{"formula": "LaCoGeSi2", "sg": "I4mm, #107", "xc": "ML-r2SCAN", "interband ε2 (1.25 eV)": 29.9}
{"formula": "Ca7Mo2Rh14O31", "sg": "Pn-3m, #224", "xc": "ML-r2SCAN+rVV10", "lead of parallel spins over the best other order [meV per magnetic atom]": -2}
{"formula": "Rb16Mn4Sn3O30", "sg": "P1", "xc": "ML-r2SCAN", "largest clamped film e31f [C/m²]": 0.225}
{"formula": "Y3Mg3RhPd2", "sg": "P-62m, #189", "xc": "ML-r2SCAN", "longitudinal sound speed [km/s]": 4.40}
{"formula": "Cs3SrPtBi", "sg": "Pmn2_1, #31", "xc": "ML-r2SCAN shifted to the HSE06 gap", "onset of direct absorption at 10 per μm [eV]": 1.68}
{"formula": "Fe5Cu3", "sg": "Cmmm", "xc": "ML-r2SCAN", "lowest plasmon [eV]": 12.3}
{"formula": "Li2MoOF5", "sg": "Cm, #8", "case": "temperature: 300 K", "xc": "ML-r2SCAN+U", "median lifetime (heat carriers) [ps]": 3.04}
{"formula": "La8Mg6Mn3ZnGa3", "sg": "P-42m, #111", "xc": "ML-r2SCAN", "interband ε2 (3 eV)": 9.1}
{"formula": "CuMnSe2", "sg": "Pnna, #52", "xc": "ML-r2SCAN+rVV10", "spin polarisation of current [%]": 99}
{"formula": "Sc3PTe", "sg": "P2_1/m, #11", "xc": "ML-r2SCAN", "reflectance (450 nm) [%]": 33.5}
{"formula": "Ni4AlSi3", "sg": "Pm", "xc": "ML-r2SCAN", "spin polarisation at Fermi level [%]": 7}
{"formula": "NiTbIn2", "sg": "P4/mmm, #123", "xc": "ML-r2SCAN", "transverse sound speed [km/s]": 2.20}